A fitted model's guesses for materials that may not exist

When amorphous Sr41Si37Y22 oxide is calculated with ML-r2SCAN (remark: a learned potential made the glass), the form. energy is -3.31 eV/atom.
We ran ML-r²SCAN+rVV10 on Hf₂Sn [P6₃/mmc, No. 194] and found that its enthalpy of formation is -0.33 eV/atom.
When the (111) surface of Sc2IrSi3 [Fmmm] is calculated with ML-r2SCAN, the work function is 4.19 eV.
When CsK₂PrSb₂O₆ [P2₁, No. 4] is calculated with ML-r²SCAN+rVV10, the effective mass (holes) is 2.35 m_0.
We ran ML-r²SCAN+rVV10 on Nb₂PdS₆(403̄) surface [C2/m, No. 12] and found that its work function is 5.75 eV.
When the Y₃Si/ZrO₂ interface is calculated with ML-r2SCAN (remark: a learned potential made the glass), the unrelaxed work of separation is 4.37 J/m².
When a MoP contact to SiGe (100) is calculated with ML-r²SCAN with HSE06 band edges (remark: this method failed a lab check), the n-type Schottky barrier height is 0.68 eV.
We ran ML-HSE06 + spin-orbit coupling on In₀.₁₈₇₅Ga₀.₈₁₂₅As₀.₃₁₂₅P₀.₆₈₇₅/GaP, pseudomorphic on GaAs₀.₁₂₅Sb₀.₈₇₅(001) (remark: this method failed a lab check) and found that its Ec(second layer) - Ec(first layer) is -0.08 eV.
When the crystalline TiZrN₂/Al₂O₃ interface is calculated with ML-r2SCAN (remark: a learned potential made the glass; this method failed a lab check), the EWF is 3.21 eV.
We ran ML-HSE06 on Rb₆Sn₂S₃Cl₄ [P3̄m1, No. 164] and found that its estimated band gap is 2.49 eV.
We ran ML-r2SCAN on the B–P antisite pair in stillwellite-type CaBPO₅ (charge: 0) and found that its defect formation energy E_form of a closely spaced antisite pair is 2.28 eV.
We ran ML-r²SCAN with HSE06's shift on a-Si₁₆.₄B₉.₈Zr₈.₇O₆₅ (remark: a learned potential made the glass; this method failed a lab check) and found that its estimated Tauc-plot optical bandgap is 5.87 eV.
We ran ML-r2SCAN on CsScO₂(101̄1) surface [R3̄m, No. 166] and found that its E_vac − E_VBM is 2.43 eV.
When Ni (001)/LaOBr (001) (matlockite structure) is calculated with ML-r²SCAN+rVV10 with HSE06 band edges, the n-type Schottky barrier height is 1.42 eV.
We ran ML-r²SCAN with HSE06 band edges on an yttrium atom occupying a silicon lattice site in BaGa₂Si₂O₈ [C2/c, No. 15] (remark: further charges may be stable) and found that its (−/0) CTL above the VBM is 1.93 eV.
When amorphous Al59Y41 oxide is calculated with ML-r²SCAN+rVV10 (remark: a learned potential made the glass), the mass density (ρ) is 4.07 g/cm³.